Calculated results with some random noise added

formula, symmetry, system, functional, remark, result
α-quartz SiO2, -, complex of C in place of one O atom and Ge at a Si site, approximate HSE06, C_O–Ge_Si(+2) has rearranged away from the named sites; C_O–Ge_Si can rearrange into a lower defect, E(+2/0) − E_VBM 2.26 eV
Sc2O3, Ia-3, "F hopping via vacancies, bixbyite, on O's site, paired with a vacancy of O, charge +1", approximate HSE06, At the highest saddle the closed shell isn't the lowest electronic state, migration energy (in all three dimensions) 2.52 eV
cassiterite (SnO2), -, substitutional gallium on the tin sublattice paired with a V_O vacancy, approximate HSE06, at or just beyond a band edge in HSE06, location of ε(+1/0) above the valence band edge 2.75 eV
monoclinic HfO2, -, vacancy of O next to a vacancy of O, approximate HSE06, -, binding energy (positive if they attract) (v_O(+1) + v_O(+1) → v_O–v_O(+2)) -0.5 eV